# ML estimates for real and hypothetical materials (not calculations)

Calculations on Mg3ZnSe4 (Pmn21) with ML-r2SCAN+rVV10 yield a heat of formation of -1.29 eV per atom. With ML-r2SCAN, we obtain for orthorhombic Ca6IrZn (No. 38) a heat of formation of -0.18 eV per atom. Calculations on La3Sc3Cu23 (P2/m) with ML-r2SCAN yield a heat of formation of -0.16 eV per atom. Calculations on orthorhombic FeGa2S5 (No. 31) with ML-r2SCAN+rVV10 yield a heat of formation of -0.61 eV per atom. With ML-r2SCANh, we obtain for NdAl2GaN12 (I-42d) a heat of formation of -0.30 eV per atom. Calculations on tetragonal AgAu5Sb (No. 123) with ML-r2SCAN yield a heat of formation of 0.03 eV per atom. Calculations on monoclinic ordered Mg0.5Zn1.5P2O7 (No. 14) with ML-r2SCAN+U yield a heat of formation of -2.40 eV per atom. Calculations on trigonal LiSc2TlTe2Se2 (No. 164) with ML-r2SCAN+rVV10 yield a heat of formation of -1.42 eV per atom. Calculations on Tl8SiGeS8 (P-1) with ML-optB86b-vdW yield a heat of formation of -0.48 eV per atom. With ML-r2SCAN, we obtain for cubic MgHfPdZn (No. 216) a heat of formation of -0.44 eV per atom. With ML-r2SCAN, we obtain for monoclinic VSi31Se64 (No. 5) a heat of formation of -0.46 eV per atom. Calculations on orthorhombic K2GeTe4 (No. 62) with ML-r2SCAN+rVV10 yield a heat of formation of -0.63 eV per atom.